Estimates, from a fitted model

Table. ML-estimated band-gap energy [eV].
AsMg2BiO6 | 3.67
ZnS0.99O0.01 | 3.58
Mn3(PS4)2 | 2.81
Li2Si3S7 (P21/m, monoclinic) | 3.78
Be2FeO6 | 1.90
K2Fe2O7 | 1.88
Ca6PdO8 | 2.50
ZrGa0.12Br1.88 | 0.98